Approximate values from a learned model for real and hypothetical materials:

- Cu2NaKTeS (Pmmn): ML-DFT (r2SCAN) highest longitudinal-optic mode frequency at the Brillouin zone centre 345 cm^-1
- AgLiBaK3F9 (P6_3): ML-DFT (r2SCAN) highest longitudinal-optic mode frequency at the Brillouin zone centre 540 cm^-1
- ordered Ti0.75Hf0.25O2 (P2): ML-DFT (r2SCAN) highest longitudinal-optic mode frequency at the Brillouin zone centre 841 cm^-1
- YTa2NbO6 (Cmcm): ML-DFT (r2SCAN) highest longitudinal-optic mode frequency at the Brillouin zone centre 716 cm^-1
- Er7VZn7As7O9 (P-1): ML-DFT (r2SCAN) highest longitudinal-optic mode frequency at the Brillouin zone centre 603 cm^-1
- Cd2GeSnAs4 (I-4): ML-r2SCAN+rVV10 highest longitudinal-optic mode frequency at the Brillouin zone centre 265 cm^-1
- TbLiSrTeO5 (Ibam): ML-DFT (r2SCAN) highest longitudinal-optic mode frequency at the Brillouin zone centre 742 cm^-1
- Nb2CoRa3O9 (Pbcm): ML-r2SCAN+U highest longitudinal-optic mode frequency at the Brillouin zone centre 806 cm^-1